Estimates from a network trained on simulations for real and hypothetical materials

Calculations on CoMn2SiO4 (Cm) with ML-r²SCAN+U yield a predicted least direct gap slope with log volume of -1.04 eV.